# Output of a DFT surrogate for possibly hypothetical materials (not first-principles results)

* Y3Co gate electrode on amorphous zirconia: ML-r2SCAN (remark: a learned potential made the glass) unrelaxed work of separation 4.3 J/m²
* FeB2 (R-3m): ML-r2SCAN, quasi-harmonic to first order average linear CTE at 300 K (r2SCAN) 6 ppm/K
* Nd2Zr3N3 (P2_1/c), v_N^{0}, nitrogen-rich environment: ML-r2SCAN energy of formation 4.2 eV
* Ti3V4Re4N9 (P-6m2): ML-r2SCAN E_f -1.1 eV atom⁻¹
* amorphous In63Zn20Ni13Ge4 oxide: ML-r2SCAN+rVV10 (remark: a learned potential made the glass) elastic modulus (E) 104 GPa
* Y2DyRuO6 (P21/c): ML-r2SCAN and HSE06 optical permittivity ε_opt 4.6
* Ca6Bi2AsP (P21/c), Pd on Bi's site: ML-HSE06 (remark: further charges may be stable) (0/−) thermodynamic transition level above the valence band edge 0.9 eV
* amorphous Mo54Si46 oxynitride with 25% N: ML-r2SCAN+rVV10 (remark: a learned potential made the glass) ρ 4.1 g/cm^3
* Sr2NdTaO6 (Fm-3m): ML-DD-r2SCANH (remark: 4f levels left out) estimated band gap 6.0 eV
* Ni7MoO16 (P-1): ML-r2SCAN+U E_f -0.9 eV atom⁻¹
* ZnHf6N4 (Cmcm), v_N^{0}, nitrogen-rich environment: ML-r2SCAN energy of formation 3.6 eV
* Zr2RuCu3Si4 (F-43m): ML-r2SCAN E_f -0.5 eV atom⁻¹
* Fe3Cd (Pm-3m), (110) surface: ML-r2SCAN workfunction 4.1 eV
* vanadium(110)–tungsten trioxide (001) (monoclinic tungsten trioxide type) interface: ML-r2SCAN+rVV10 (remark: this method failed a lab check) W_sep 3.2 J/m²
* sodium antimonate (R-3): ML-r2SCANh static k value 7
* Fe5Si4W15 (R3m): ML-r2SCAN Drude plasma energy ħΩ_p 2.3 eV
* SrCaCu5Sn6Pd4 (P-3m1): ML-r2SCAN modulus of rigidity (G) 27 GPa
* a-Al0.8Mg0.12Te0.08O1.48: an ML model of a learned potential ρ 3.2 g/cm^3
* Na6O(PO4)Br (Ibam): ML-HSE06 estimated band gap 4.7 eV
* a-Al0.74B0.12Ti0.07Si0.07O1.57: ML-r2SCAN with HSE06's shift (remark: a learned potential made the glass; this method failed a lab check) estimated Tauc bandgap E_g 4.3 eV
* monolayer arsenene on ZrSiS: ML-r2SCAN+rVV10 unrelaxed work of separation W_sep 0.3 J/m²
* LiNbPd16Zn8Zr6 (Fm-3m): ML-r2SCAN E_f -0.6 eV atom⁻¹
* (131) CoSc2VN4 surface (Cmcm): ML-r2SCAN F adsorption energy (r2SCAN) -2.0 eV
* a-HfLaZrOxNy (Hf:La:Zr = 58:26:16, O:N = 64:36): ML-r2SCAN with HSE06's shift (remark: a learned potential made the glass; this method failed a lab check) estimated Tauc bandgap E_g 3.4 eV